Machine-learning estimates, not calculations

Formula & Case & Method & Remark & +3/+1 level relative to the VBM [eV] \\
\hline
β-Ga2O3 & Fe_i-N_i complex & ML-HSE06 & shallow levels aren't counted & 1.5 \\